# Neural-network predictions for materials that may not exist (not simulated directly)

glassy (Si0.54Zr0.46)O2 | ML-r²SCAN+rVV10 (remark: a learned potential made the glass) | Young's modulus: 84 GPa
glassy Ga-Zr-P-O (cation ratio Ga:Zr:P = 46:31:23) | ML-r²SCAN+rVV10 (remark: a learned potential made the glass) | Young's modulus: 91 GPa
glassy Hf21.2Al13.6Sr5.2O44.5N15.6 | ML-r²SCAN+rVV10 (remark: a learned potential made the glass) | Young's modulus: 135 GPa
amorphous B36N58C6 at 3.109 g/cm³ | ML-r²SCAN+rVV10 (remark: a learned potential made the glass) | Young's modulus: 504 GPa
glassy Hf17.5Al10.2Si10.2O44.7N17.4 | ML-r²SCAN+rVV10 (remark: a learned potential made the glass) | Young's modulus: 149 GPa
melt-quenched amorphous copper-zirconium (67 at.% Cu and 33 at.% Zr) | ML-r²SCAN (remark: a learned potential made the glass; the modulus is about 15% above a fully relaxed glass's) | Young's modulus: 89 GPa
glassy germanium-antimony-tellurium-sulfur (18 at.% Ge, 23 at.% Sb, 13 at.% Te and 46 at.% S) | ML-r²SCAN+rVV10 (remark: a learned potential made the glass) | Young's modulus: 20 GPa
amorphous Ti55Hf23La22 oxide | ML-r²SCAN+rVV10 (remark: a learned potential made the glass) | Young's modulus: 115 GPa
amorphous Zr81Co19 oxide | ML-r²SCAN+rVV10 (remark: a learned potential made the glass) | Young's modulus: 134 GPa
glassy Sn-Zr-Zn-O (cation ratio Sn:Zr:Zn = 63:19:18) | ML-r²SCAN+rVV10 (remark: a learned potential made the glass) | Young's modulus: 125 GPa
amorphous Si73P19Al8 oxide | ML-r²SCAN+rVV10 (remark: a learned potential made the glass) | Young's modulus: 64 GPa
glassy indium-aluminum-silicon (47 at.% In, 8 at.% Al and 45 at.% Si) | ML-r²SCAN+rVV10 (remark: a learned potential made the glass) | Young's modulus: 65 GPa